# Neural-network predictions for possibly hypothetical materials

Formula & Symmetry & Case & Theory & Result \\
\hline
trigonal PuMg2Ga3O9 & P-3m1, #164 & - & ML-DFT-r2SCAN & predicted Eg 0.97 eV \\
As2O5 & Pnma & (001) surface & ML-r2SCAN+rVV10 & surface energy per unit area 0.51 J m-2 \\
monoclinic CrScS4 & P2/m, #10 & - & ML-r2SCAN+rVV10 & predicted Eg 0.00 eV \\
(NO2)Zr2(PO4)Cl6 & I41md & - & ML-DFT-r2SCAN & formation energy per atom -2.11 eV atom⁻¹ \\